According to ML-r²SCAN, ZnInAsTe [Pca2$_{1}$, orthorhombic] has a r2SCAN band gap without spin-orbit coupling of 0.84 eV. According to ML-r²SCAN, Pa$_{2}$IrAl$_{3}$ [P6$_{3}$/mmc, hexagonal] has a density ρ of 11.0 g cm⁻³. According to ML-r2SCAN+U, Mn2(CO3)3 [P-1] has an energy separation to the next valence band of the same spin of 0.098 eV. According to ML-r2SCAN shifted to the HSE06 gap, Hf$_{2}$MoO$_{4}$(NO$_{4}$)$_{2}$ [C2/c, monoclinic] has a direct absorption onset at α = 10 μm⁻¹ of 5.29 eV. At the ML-r²SCAN level, ZrNiIn$_{5}$ [P4/mmm, tetragonal] shows a v$_{l}$ of 3.86 km/s. At the ML-r2SCAN+U level, Li$_{4}$Mn$_{3}$Ti$_{5}$O$_{16}$ [Pm, monoclinic] shows a maximum local magnetic moment of 3.9 Bohr magnetons. According to ML-r²SCAN, W$_{9}$Au$_{6}$Si$_{16}$ [I4/mmm, tetragonal] has a ħω_p,min of 1.49 eV. According to ML-r2SCAN shifted to the HSE06 gap, NaGaPH [P3m1, trigonal] has a predicted offset of the absorption onset above the band gap of 0.252 eV. According to ML-r2SCAN+rVV10, against HSE06's band edges, interstitial H in Pb2SiO4 [P-1] has a deepest defect level measured from the nearest band edge of 0.89 eV. At the ML-r²SCAN level, Ni$_{4}$ZnCu$_{3}$ [P4/mmm, tetragonal] shows a mean interband ε″ (800–2500 nm) of 36.7. According to ML-r²SCAN, Sr$_{2}$Mg$_{2}$Ta$_{2}$Nb$_{2}$O$_{11}$ [P3m1, trigonal] (at T = 300 K) has a median heat-carrier lifetime of 10.2 ps. According to ML-r2SCAN+rVV10, Cs2Cd2Te2S [P-1] has a density ρ of 4.90 g cm⁻³. At the ML-r²SCAN level, NiAg$_{3}$Zn [Cmcm, orthorhombic] shows an E$_{coh}$ (SOC) of 2.90 eV per atom. According to ML-r²SCAN, Se$_{2}$YZn$_{3}$ [P4/mmm, tetragonal] has an imaginary dielectric function ε$_{2}$ (interband only) at 0.5 eV of 13.8. According to ML-r2SCAN + SOC, SrY2Te4 [Cm] has a spin splitting of the valence band of 0.02 meV. At the ML-rev-vdW-DF2 level, Cu$_{7}$Ge$_{4}$Sb$_{2}$S$_{12}$ [P4mm, tetragonal] shows a magnetization M of 0.000 μ_B/atom. According to ML-r²SCAN, Pd$_{3}$CuTe [P2$_{1}$/m, monoclinic] has an imaginary dielectric function ε$_{2}$ (interband only) at 1 eV of 36.3. At the ML-r2SCAN+rVV10 shifted to the HSE06 gap level, monoclinic ordered Rb$_{0.5}$K$_{1.5}$SiBr$_{3}$ [C2/m, monoclinic] shows a 589 nm absorption coefficient due to k-conserving transitions of 0.0 per μm. According to ML-r²SCAN, RhAlGe [P4/nmm, tetragonal] has a mean interband ε″ (800–2500 nm) of 21.4. At the ML-r2SCAN+rVV10 level, a zirconium monosulfide (001)/Ti$_{2}$GaC (0001) junction shows a contact potential difference Φ(ZrS) − Φ(Ti$_{2}$GaC) of -1.39 eV. According to ML-r²SCAN, Ba$_{3}$Fe$_{2}$O$_{6}$ [I4/mmm, tetragonal] has an energy width of the spin-wave spectrum of 85 meV. According to ML-r2SCAN+rVV10, Ca$_{2}$YInBi$_{4}$ [P2/m, monoclinic] has a real part of the dielectric constant at a wavelength of 633 nm of 1.0. According to ML-r2SCAN+rVV10, Li$_{2}$SrGeSe$_{4}$ [I-42m, tetragonal] has a cohesive energy of 3.82 eV per atom. At the ML-r2SCANh level, Li$_{5}$NC$_{2}$ [Ama2, orthorhombic] shows a cell volume per atom of 11.2 Å³/atom.